Estimates for ideal, clean interfaces

crystal	functional	remark	result
Fm-3m TiC(100) on F-43m GaP(110)	ML-estimated r²SCAN+rVV10	this method failed a lab check: work of separation	work per unit area to separate the interface into two free surfaces 1.02 J/m²
tetragonal HfO2 (101) grown on cubic LaN (100)	ML-estimated r²SCAN+rVV10	-	work per unit area to separate the interface into two free surfaces 1.02 J/m²
hexagonal ZnO (10-10) grown on monoclinic HfZrO4 (10-2) [ferroelectric hafnia (210)]	ML-estimated r²SCAN+rVV10	-	work per unit area to separate the interface into two free surfaces 1.65 J/m²
interface between TiAl (101) and Mo2C (101) (ζ-Fe2N type)	ML-estimated r²SCAN+rVV10	this method has passed no lab check, and failed one on pairs that react	reversible work per unit area to separate the interface into two free surfaces 4.27 J/m²
bcc V (110) grown on tetragonal Hf3Ge2 (100)	ML-estimated r²SCAN+rVV10	-	work per unit area to separate the interface into two free surfaces 3.94 J/m²
monoclinic As2Se3 (010) grown on matlockite-type PbBrF (001)	ML-estimated r²SCAN+rVV10	-	work per unit area to separate the interface into two free surfaces 0.24 J/m²
rhombohedral Al2O3 (0001) grown on hexagonal K3As (0001)	ML-estimated r²SCAN+rVV10	-	work per unit area to separate the interface into two free surfaces 1.21 J/m²
interface between Bi (0001) and WB (112) (α-MoB type)	ML-estimated r²SCAN+rVV10	this method has passed no lab check, and failed one on pairs that react	reversible work per unit area to separate the interface into two free surfaces 1.02 J/m²
cubic YIr2 (111) grown on cubic MgSe2 (100)	ML-estimated r²SCAN+rVV10	this method failed a lab check: work of separation	work per unit area to separate the interface into two free surfaces 3.18 J/m²
P6/mmm ScB2(0001) on Fd-3m Ge(100)	ML-estimated r²SCAN+rVV10	this method failed a lab check: work of separation	work per unit area to separate the interface into two free surfaces 2.89 J/m²
orthorhombic Pd3Te2 (110) grown on orthorhombic Ag2BaSnS4 (010)	ML-estimated r²SCAN+rVV10	this method failed a lab check: work of separation	work per unit area to separate the interface into two free surfaces 0.86 J/m²
Immm V3B4(110) on P-6m2 MoP(10-11)	ML-estimated r²SCAN+rVV10	-	work per unit area to separate the interface into two free surfaces 3.79 J/m²
cubic SiGe (110) grown on cubic ZnS (100)	ML-estimated r²SCAN+rVV10	-	work per unit area to separate the interface into two free surfaces 1.3 J/m²
hexagonal Hf (0001) grown on rhombohedral NaErS2 (10-14)	ML-estimated r²SCAN+rVV10	this method failed a lab check: work of separation	work per unit area to separate the interface into two free surfaces 1.56 J/m²
pyrochlore Bi2Ir2O7 (111) grown on AlB2-type ThNi2 (0001)	ML-estimated r²SCAN+rVV10	-	work per unit area to separate the interface into two free surfaces 4.7 J/m²
P6/mmm ThIr5(10-10) on Fd-3m Ge(110)	ML-estimated r²SCAN+rVV10	this method failed a lab check: work of separation	work per unit area to separate the interface into two free surfaces 3.53 J/m²
B27-TiB (101) grown on tetragonal Ta2Si (101)	ML-estimated r²SCAN+rVV10	-	work per unit area to separate the interface into two free surfaces 4.79 J/m²
rhombohedral RbErO2 (0001) grown on hexagonal AgCoO2 (0001)	ML-estimated r²SCAN+rVV10	-	work per unit area to separate the interface into two free surfaces 0.73 J/m²
CrB-type TaB (010) grown on rock-salt TbAs (100)	ML-estimated r²SCAN+rVV10	-	work per unit area to separate the interface into two free surfaces 2.7 J/m²
cubic ScSb (100) grown on rutile IrO2 (100)	ML-estimated r²SCAN+rVV10	-	work per unit area to separate the interface into two free surfaces 3.18 J/m²
hexagonal Be (10-11) grown on trigonal Ge2As2Te5 (0001)	ML-estimated r²SCAN+rVV10	this method failed a lab check: work of separation	work per unit area to separate the interface into two free surfaces 1.07 J/m²
L12 NbRh3 (110) grown on tetragonal MnIr (112)	ML-estimated r²SCAN+rVV10	-	work per unit area to separate the interface into two free surfaces 5.7 J/m²
fcc Au (100) grown on CsCl-type NdZn (110)	ML-estimated r²SCAN+rVV10	-	work per unit area to separate the interface into two free surfaces 2.91 J/m²
trigonal PtS2 (0001) grown on orthorhombic ZnGeN2 (100)	ML-estimated r²SCAN+rVV10	-	work per unit area to separate the interface into two free surfaces 0.69 J/m²